Surrogate-model predictions

Pm-3m TmTl(110) on R-3m Bi2GeTe4(0001) by ML-estimated r²SCAN+rVV10 (remark: this method failed a lab check: work of separation) → work of interfacial separation 1.22 J/m^2
YOF(0001) [R-3m] on a La3TaO7(001) [Cmcm] substrate by ML-estimated r²SCAN+rVV10 → work of interfacial separation 0.75 J/m^2